Estimated by a model fitted to DFT

## SnO2(101) [P4_2/mnm] deposited on Te(10-10) [P3_121]
surrogate r²SCAN+rVV10 results
work of separation: 0.46 J/m²

## PtCoO2(0001) [R-3m] deposited on Ta3N5(001) [Cmcm]
surrogate r²SCAN+rVV10 results
remark: this method failed a lab check: work of separation
work of separation: 3.52 J/m²

## TiC(100) [Fm-3m] deposited on CaSnO3(010) [Pnma]
surrogate r²SCAN+rVV10 results
remark: this method failed a lab check: work of separation
work of separation: 1.26 J/m²

## NbN(10-10) [P-6m2] deposited on PdTe2(0001) [P-3m1]
surrogate r²SCAN+rVV10 results
work of separation: 0.48 J/m²